- PtCoO₂(011̄2) on top of zinc aluminum telluride (100): ML-r2SCAN+rVV10 with HSE06 band edges (remark: this method failed a lab check) n-type Schottky barrier 1.09 eV
- nickel monoaluminide (110) on top of potassium peroxide (010): ML-r2SCAN+rVV10 with HSE06 band edges (remark: this method failed a lab check) n-type Schottky barrier 3.04 eV